A fitted model's guesses (not first-principles results):

When Ba2HgBiP (Cmc21) is calculated with ML-r²SCAN+rVV10, the shear modulus is 19 GPa.
When Ta₄VP (tantalum vanadium phosphide) (I422, #97) is calculated with ML-r²SCAN, the shear modulus is 117 GPa.